| Crystal | Method | Remark | Unrelaxed work of adhesion [J/m^2] |
|---|---|---|---|
| Nb3Pb gate electrode on a-HfO2, with 2 O/nm² at the interface | ML-DFT-r2SCAN | a learned potential made the glass | 2.23 |